Crystal  Space group  System  Functional  Remark  Result
orthorhombic Sr₂PrNd₃Si₈ (strontium praseodymium neodymium silicide)  Immm  (110) face  ML-RPBE  -  OH adsorption energy (RPBE) -1.37 eV
a-Ta₀.₈Dy₀.₂O₂.₃/4H-SiC insulator-semiconductor interface  -  -  ML-r2SCAN with hybrid band edges  a learned potential made the glass; this method failed a lab check; 4f levels left out  conduction-edge offset (Ta₀.₈Dy₀.₂O₂.₃ minus 4H-SiC) 0.34 eV
Ca2Y23Co2Rh12  P-43m  -  ML-r²SCAN  -  modulus of rigidity 22.8 GPa
orthorhombic calcium stannate  -  neutral V_O, at the O-rich extreme  ML-r²SCAN  -  E_f 4.79 eV
Ca3Al3TaSi2O14  P321  carriers: holes  ML-HSE06 with spin-orbit coupling where it matters, averaged at 300 K, over all directions  -  avg. mh* at the HSE06 level 5.0 m0
monoclinic SrTiGe₂O₇  C2  -  ML-r²SCAN  -  ε(0) 17.2
GeS monolayer contacted by Pt (111)  -  -  ML-r2SCAN+rVV10  -  rigid work of separation 2.30 J/m2
rhombohedral Sc₂AsP  R-3m  -  ML-GGA-PBEsol  -  estimated energy band gap 0.00 eV
V (110)–B-terminated Ta₂B (001) (CuAl2 type) interface  -  -  ML-r2SCAN+rVV10  this method failed a lab check  work of separation W_sep 5.65 J/m2
trigonal CoTc₂O₈ (cobalt technetium oxide)  P-3m1  -  ML-HSE  -  estimated energy band gap 3.15 eV
GaAs0.3125Sb0.6875/In0.375Ga0.625As on In0.75Al0.25As(001)  -  -  ML-HSE06 + spin-orbit coupling  this method failed a lab check  conduction-band offset (In₀.₃₇₅Ga₀.₆₂₅As minus GaAs₀.₃₁₂₅Sb₀.₆₈₇₅) -0.51 eV
monoclinic Ba₄Bi₂O (barium bismuth oxide)  P2₁/m  -  ML-r2SCAN+rVV10  -  mh* 0.67 m0
orthorhombic Ti₆MoLa₅ intermetallic  Cmmm  -  ML-r²SCAN  -  bulk resistivity at room temperature 168 μΩ·cm
cubic K₃Pd₄Tl₄ intermetallic  I-43m  -  ML-r2SCAN+rVV10  -  modulus of rigidity 16.6 GPa
SiN2H4Cl4  P-1  (1-10) surface  ML-r2SCAN+rVV10  -  ionization potential (IP) 7.11 eV
PbI₂ monolayer contacted by Rh (100)  -  -  ML-r2SCAN+rVV10 with HSE06 band edges  this method failed a lab check  n-type barrier height 1.19 eV
Ag2CdSiSe2S2  C2  In on Cd's site  ML-HSE  further charges may be stable  acceptor ionization energy (0/−) 1.64 eV
cubic Y₃GaSb (yttrium gallium antimonide)  Pm-3m  (210) face  ML-r²SCAN  -  specific surface energy 0.99 J/m2
orthorhombic Pa₂NiGa₃ intermetallic  Fmmm  neutral V_Ni, at the Ni-rich extreme  ML-r²SCAN  -  E_f 1.55 eV
monoclinic Na₂Cd₂O₃ (sodium cadmium oxide)  P2₁/c  -  ML-r²SCAN  -  estimated energy band gap 0.69 eV
PdH–SiGe (001) interface  -  -  ML-r²SCAN  -  interfacial energy -0.70 J/m2
a-Ge₁₄Sb₈Fe₇₈  -  -  ML-r2SCAN+rVV10  a learned potential made the glass  Young's modulus E 118 GPa
amorphous Zr81Nb10In9 oxide  -  -  ML-r2SCAN+rVV10  a learned potential made the glass  density ρ 5.57 g/cc
ScNiGa₂–Si (001) interface, with Sr segregation  -  -  ML-r²SCAN  -  interfacial energy 0.62 J/m2